Approximate values from a learned model.

Formula; Space group; Functional; Magnitude of the conduction-band spin splitting [meV]
C11H21N3; Cc; ML-r²SCAN + spin-orbit coupling; 0